Estimates, from a fitted model

ML-estimated static dielectric constant
Cs2Ag2GeO4 9
La2 O6 Sn1 Zn1 (P21/c) 22
Cr3Ga2H3O9 12
B9 Nd2 O25 Sb3 Ti2 13
Cl1 Nd1 O3 Te1 12
Ba1 H6 O4 9
Sc2Ti2SiO9 20
Cs1 Nd1 Se7 Ta2 27